{"compound": "barium manganese oxide (BaMn2O3)", "space_group": "Fdd2, no. 43", "method": "ML-DFT (r2SCAN)", "optical dielectric constant": 4.58}
{"compound": "Sc2Si2O5(OH)4", "space_group": "P1, no. 1", "method": "ML-DFT (r2SCAN)", "optical dielectric constant": 3.00}
{"compound": "SbI2Cl", "space_group": "P-1, no. 2", "method": "ML-r2SCAN and r2SCAN+rVV10", "optical dielectric constant": 5.27}
{"compound": "samarium manganese oxide (Sm2Mn2O7)", "space_group": "I41/a, no. 88", "method": "ML-hybrid DFT (HSE06)", "optical dielectric constant": 6.14}
{"compound": "calcium tungsten oxide (Ca3W2O9)", "space_group": "R-3c, no. 167", "method": "ML-DFT (r2SCAN)", "optical dielectric constant": 4.01}
{"compound": "aluminium titanate (Al2TiO5)", "space_group": "Cc, no. 9", "method": "ML-hybrid DFT (HSE06)", "optical dielectric constant": 3.90}
{"compound": "TaCoPb2S2Cl4O10", "space_group": "P212121, no. 19", "method": "ML-hybrid DFT (HSE06)", "optical dielectric constant": 3.43}
{"compound": "CdBeSe2", "space_group": "Cc", "method": "ML-r2SCAN and r2SCAN+rVV10", "optical dielectric constant": 6.17}
{"compound": "AgBiS7O19", "space_group": "P1, no. 1", "method": "ML-hybrid DFT (HSE06)", "optical dielectric constant": 2.83}
{"compound": "sodium manganese silver fluoride (NaMn8Ag7F48)", "space_group": "P1, no. 1", "method": "ML-PBEsol+U", "optical dielectric constant": 3.50}
{"compound": "Ca3Al2Zr3O12", "space_group": "Ia-3d", "method": "ML-DFT (r2SCAN)", "high-frequency dielectric constant ε∞ (r2SCAN)": 3.73}
{"compound": "Li2Sr3V2O7Br4", "space_group": "C2/m", "method": "ML-hybrid DFT (HSE06)", "optical dielectric constant": 3.15}
{"compound": "lanthanum indate (LaInO3)", "space_group": "Imma, no. 74", "method": "ML-DFT (r2SCAN)", "optical dielectric constant": 4.50}
{"compound": "cesium tantalum chromium oxide (CsTaCr2O6)", "space_group": "Pmn21, no. 31", "method": "ML-hybrid DFT (HSE06)", "optical dielectric constant": 4.02}
{"compound": "lead lanthanum thorium oxide (Pb4La4Th5O20)", "space_group": "Cmcm, no. 63", "method": "ML-DFT (r2SCAN)", "high-frequency dielectric constant ε∞ (r2SCAN)": 4.68}
{"compound": "Sr2(SSe3)(SSe4)", "space_group": "Cm, no. 8", "method": "ML-DFT (r2SCAN)", "optical dielectric constant": 6.92}
{"compound": "Ag3Ga(PO4)2", "space_group": "C2/m, no. 12", "method": "ML-HSE06, on the structure from r2SCAN+U", "optical dielectric constant": 3.49}
{"compound": "Tl3MoF6", "space_group": "C2/m", "method": "ML-hybrid DFT (HSE06)", "optical dielectric constant": 3.24}
{"compound": "Rb2ZrO3", "space_group": "P2", "method": "ML-DFT (r2SCAN)", "optical dielectric constant": 2.98}
{"compound": "TmAgW2O8", "space_group": "P2/c", "method": "ML-hybrid DFT (HSE06)", "optical dielectric constant": 4.35}
{"compound": "zinc zirconate (ZnZrO3)", "space_group": "Pca21, no. 29", "method": "ML-DFT (r2SCAN)", "high-frequency dielectric constant ε∞ (r2SCAN)": 4.58}
{"compound": "CuV5O12", "space_group": "C2", "method": "ML-r2SCAN+U and HSE06", "optical dielectric constant": 6.24}
{"compound": "Mg4Ta6CrIr2O24", "space_group": "Imma, no. 74", "method": "ML-hybrid DFT (HSE06)", "optical dielectric constant": 4.68}
{"compound": "Be2In3BS8", "space_group": "P-4, no. 81", "method": "ML-HSE06, on the structure from r2SCAN", "HSE06 electronic dielectric constant": 5.54}